# Learned estimates of DFT results for materials that may not exist

Calculations on Ta13Ga3 (Amm2, orthorhombic) with ML-r2SCAN meta-GGA yield a 11 component of the elastic stiffness tensor in Voigt notation of 280 GPa. Calculations on Sr3Cu2N9 (Immm) with ML-r2SCAN meta-GGA yield a 11 component of the elastic stiffness tensor in Voigt notation of 117 GPa. Calculations on Sc11Pd4 (Fm-3m, cubic) with ML-r2SCAN meta-GGA yield a 11 component of the elastic stiffness tensor in Voigt notation of 123 GPa. With ML-r2SCAN+rVV10, we obtain for Ta2Bi4Se9 (P21/m, monoclinic) a 11 component of the elastic stiffness tensor in Voigt notation of 55 GPa. With ML-r2SCAN meta-GGA, we obtain for Ti2SiSn3 (Pmm2, orthorhombic) a 11 component of the elastic stiffness tensor in Voigt notation of 169 GPa. Calculations on KInSi2O6 (C2/c, monoclinic) with ML-r2SCAN meta-GGA yield a 11 component of the elastic stiffness tensor in Voigt notation of 181 GPa. Calculations on TiYRhAu (Pma2, orthorhombic) with ML-r2SCAN meta-GGA yield a 11 component of the elastic stiffness tensor in Voigt notation of 166 GPa. Calculations on Mg4B6O12S (I-43m) with ML-r2SCAN meta-GGA yield a 11 component of the elastic stiffness tensor in Voigt notation of 273 GPa. Calculations on La2ScAu (P21/m, monoclinic) with ML-r2SCAN meta-GGA yield a 11 component of the elastic stiffness tensor in Voigt notation of 64 GPa. With ML-r2SCAN meta-GGA, we obtain for MgCu2Fe2 (P4/mbm, tetragonal) a 11 component of the elastic stiffness tensor in Voigt notation of 186 GPa. With ML-r2SCAN meta-GGA, we obtain for Hf6LaGa2 (P-62m, hexagonal) a 11 component of the elastic stiffness tensor in Voigt notation of 160 GPa. With ML-r2SCAN meta-GGA, we obtain for Cd4InO5 (I4/m, tetragonal) a 11 component of the elastic stiffness tensor in Voigt notation of 214 GPa. Calculations on MgCdP2S6 (C2) with ML-r2SCAN+rVV10 yield a 11 component of the elastic stiffness tensor in Voigt notation of 98 GPa. With ML-r2SCAN meta-GGA, we obtain for Mg3Co3Cu2B (C2/m) a 11 component of the elastic stiffness tensor in Voigt notation of 187 GPa. With ML-r2SCAN meta-GGA, we obtain for Sc3NbRu4 (Pmmm) a 11 component of the elastic stiffness tensor in Voigt notation of 322 GPa. Calculations on Mg13Rh (C2/m, monoclinic) with ML-r2SCAN meta-GGA yield a 11 component of the elastic stiffness tensor in Voigt notation of 82 GPa.